These calculated values have been blurred a little, so none is exact.

The value we adopt for the approximate HSE06 segregation energy from bulk Ge of aluminum replacing germanium or silicon at the interface between the Ge layer and the Si0.25Ge0.75(001) substrate (2D concentration of 1.59×10¹⁴ atoms per cm²) (remark: the alloy is an ordered stand-in) is about 0.00 eV.
The short answer is that the approximate r2SCAN segregation energy from bulk Si0.5Ge0.5 for the Si0.5Ge0.5/Si(110) heterojunction with F incorporated interstitially at the interface (2D concentration of 1.19×10¹⁴ atoms per cm²) (remark: the alloy is an ordered stand-in) is 0.05 eV.
With exchange and correlation described by approximate r2SCAN, the segregation energy from bulk Si for As_Ge or As_Si at the Si0.5Ge0.5/Si(001) interface (2D concentration of 1.69×10¹⁴ atoms per cm²) (remark: the alloy is an ordered stand-in) is about 0.0 eV.
Entry for interstitial sodium at the interface of germanium grown on (110)-oriented silicon (2D concentration of 1.59×10¹⁴ atoms per cm²): approximate r2SCAN segregation energy from bulk Ge = about 0.04 eV.
Method: approximate HSE06; property: segregation energy from bulk GaSb; structure: zinc occupying the gallium site at the boundary between the InAs layer and the underlying GaSb(001) (2D concentration of 1.33×10¹⁴ atoms per cm²); value: 0.0 eV.
This section concerns substitutional Mn on the Al, Ga or In site at the In0.5Al0.5P/In0.5Ga0.5P(001) heterointerface (2D concentration of 1.55×10¹⁴ atoms per cm²), whose segregation energy from bulk In0.5Ga0.5P in approximate r2SCAN is 0.0 eV.
In approximate HSE06, the segregation energy from bulk GaN associated with carbon occupying the nitrogen site at the boundary between the In0.25Ga0.75N layer and the underlying GaN(0001) (2D concentration of 2.85×10¹⁴ atoms per cm²) is about -0.08 eV.
Using approximate HSE06, we find that the segregation energy from bulk Si for the Si0.5Ge0.5/Si(111) heterojunction with F incorporated interstitially at the interface (2D concentration of 1.95×10¹⁴ atoms per cm²) (remark: the alloy is an ordered stand-in) is about -0.02 eV.
The approximate r2SCAN segregation energy from bulk GaN for H as an interstitial at the interface of In0.25Ga0.75N on GaN(0001) (0.95×10¹⁴ per cm²) is about -0.60 eV.
